Calculated results with some random noise added

[approximate HSE06] c-Si, 1NN complex of Bi occupying one Si site with the Si vacancy: pair binding energy at total charge +1 = 1.43 eV
[approximate HSE06] hexagonal GaN, P on the N sublattice immediately neighbouring a single Ge atom replacing Ga: E_B (neutral) = -0.31 eV
[approximate HSE06] 4H-SiC in P63mc, extra, interstitial oxygen atom: +1/0 thermodynamic level below the CBM = 2.4 eV
[approximate HSE06] monoclinic HfO2 in P21/c, nearest-neighbour pair of substitutional Lu on the Hf site and substitutional Al on the Hf site (remark: the host may rearrange around Al_Hf–Lu_Hf(0)): E_B (neutral) = 1.71 eV
[approximate HSE06] bixbyite In2O3, Ga on In's site next to Zn on In's site: binding energy (attraction positive) for Ga_In(0) + Zn_In(0) → Ga_In–Zn_In(0) = 0.11 eV
[approximate HSE06] alpha-Al2O3 in R-3c, one H atom in an interstitial position next to the La-on-Al substitution: defect-pair binding energy for La_Al(0) + H_i(+1) → La_Al–H_i(+1) = 0.47 eV
[approximate HSE06] monoclinic ZrO2, F on the O sublattice as a nearest neighbour of Sr substituting for Zr (remark: the host may rearrange around F_O–Sr_Zr(+2); the host may rearrange around Sr_Zr(0)): binding energy (positive if they attract) (F_O(+1) + Sr_Zr(0) + h⁺ → F_O–Sr_Zr(+2)) = 0.11 eV